Estimates, from a fitted model

# ML-estimated Knoop hardness [gigapascals]; ML-estimated enthalpy of formation ΔH_f [eV/atom]; ML-estimated bulk modulus [GPa]; ML-estimated highest zone-centre phonon frequency [cm^-1]
Ti1.64Ni2Si1.36: 11.7 -0.73 180 435
Fm-3m Ti0.81V0.19C: 32.6 -0.88 250 684
Pd2.88Au0.12Pb: 2.45 -0.30 140 200
CdNb2Ba3O9: 7.8 -2.99 130 814
In4Pt: 2.34 -0.34 69 173
CuPdCoFe: 2.44 -0.06 160 261
P-3 Na2SnAs2S6: 0.61 -0.62 24 392
CrMg: 1.88 0.12 65 269
Sn3Co4Hf9C8: 7.2 -0.74 190 687
Pr3NbO7: 7.1 -3.53 120 800
Mn2Pt: 3.93 -0.39 130 246
In2GeTe4: 1.62 -0.31 25 206
CoRbO2: 3.95 -1.47 62 698
CaCu(CO3)2: 4.40 -1.88 80 1552